Estimated by a model fitted to DFT

| formula | method | remark | work of separation [J m⁻²] |
|---|---|---|---|
| Pm-3m YB6(110) on R3c BiFeO3(11-20) | estimated r²SCAN+rVV10 | this method failed a lab check: work of separation | 2.8 |